# Output of a DFT surrogate for materials that may not exist

ML-r²SCAN+rVV10 run on vanadium(110) coating on lanthanum aluminate (11−20) (remark: this method failed a lab check) finished: work of separation (WoS) = 2.41 J m⁻²
ML-r²SCAN+rVV10 run on zirconium(0001) coating on diplatinum silicide (101) (remark: this method failed a lab check) finished: work of separation (WoS) = 4.09 J m⁻²